Output of a DFT surrogate for materials that may not exist.

ML-r2SCAN meta-GGA predicts that Ag2 C3 Fe3 Ir1 Sc2 Ti4 (No. 123) has an intensity reflection coefficient at 650 nm of 49.1 %.